Rough figures, taken from calculations and perturbed at random

| Formula | Space group | System | Theory | Remark | Result |
|---|---|---|---|---|---|
| α-quartz silicon(IV) oxide | P3221 | Na interstitial adjacent to O-site S | approximate HSE06 | S_O–Na_i(+3) may not be converged; the host may rearrange around S_O–Na_i(+3) | (+3/0) level relative to the valence band maximum 2.14 eV |
| beta-Si3N4 | P63/m | O on N's site next to a vacancy of Si | approximate HSE06 | the host may rearrange around O_N–v_Si(+1); the host may rearrange around O_N–v_Si(0); O_N–v_Si can rearrange into a lower defect | (+1/0) level relative to the valence band maximum -0.07 eV |
| HfSiO4 (hafnium(IV) silicate) | I41/amd | missing O atom | approximate HSE06 | - | (0/-2) level relative to the valence band maximum 6.16 eV |
| C (carbon) | Fd-3m | substitutional Ge adjacent to substitutional Al | approximate HSE06 | - | (+1/0) level relative to the valence band maximum 2.63 eV |
| AlN (aluminium nitride) | - | Al-site Y adjacent to Al-site Ca | approximate HSE06 | - | (0/-1) level relative to the valence band maximum 0.74 eV |
| ordered Hf0.5Zr0.5O2 | Pc | Zr-site Y adjacent to Hf-site W, ordered alloy | approximate HSE06 | - | (0/-1) level relative to the valence band maximum 3.89 eV |
| HfO2 | Pca21 | Al on Hf's site next to Ti on Hf's site | approximate HSE06 | - | (-1/-2) level relative to the valence band maximum 4.06 eV |